Estimated by a model fitted to DFT

## α-quartz SiO2, Be_Si substitutional defect with a single Li interstitial as its nearest neighbour
ML-estimated HSE06 results
binding energy (attraction positive) for Be_Si(-1) + Li_i(+1) → Be_Si–Li_i(0): 1.85 eV

## 4H-SiC, Ge on Si's site next to Se on Si's site
ML-estimated HSE06 results
binding energy for all-neutral constituents: 0 eV

## HfO2 (Pca21), As on O's site next to interstitial Co
ML-estimated HSE06 results
binding energy for E_F pinned at the host's own trapped hole's level: -3.17 eV

## diamond, P_C-Pt_C pair
estimated HSE06 results
binding energy evaluated at mid-gap: 0.76 eV

## α-GaN, extra F atom between lattice sites and Lu substituting for Ga side by side
ML-predicted HSE06 results
Fermi-level-dependent binding energy at the conduction band's bottom: 0.72 eV

## bixbyite In2O3 (Ia-3), complex of a Fe_In substitution and a Ga_In substitution
ML-predicted HSE06 results
charge-neutral pair binding energy: -0.02 eV

## monoclinic ZrO2, B at a site normally held by Zr adjacent to the Si_Zr substitutional defect
ML-HSE06 results
binding energy for B_Zr(-1) + Si_Zr(-2) → B_Zr–Si_Zr(-3): 0.53 eV

## zinc-blende GaAs (F-43m), Se_As-V_Ga complex
surrogate HSE06 results
energy lowering upon pairing, Se_As(+1) + v_Ga(-3) → Se_As–v_Ga(-2): 1.41 eV

## diamond cubic Si (Fd-3m), complex of Te at a Si site and a Be interstitial
estimated HSE06 results
binding energy (positive if they attract) (between neutral defects): 0.77 eV

## β-Si3N4, Al substituting for Si directly beside the Zr_Si substitutional defect
ML-predicted HSE06 results
complex binding energy for total charge 0: 0.07 eV

## corundum (Al2O3), nearest-neighbor pair of a F atom at an interstitial site and Li on the Al site
ML-HSE06 results
binding energy of the +2 complex: 1.16 eV

## hexagonal La2O3 (P-3m1), Ti_La-Na_i complex
ML-predicted HSE06 results
fixed-charge binding energy (q = +1): 0.39 eV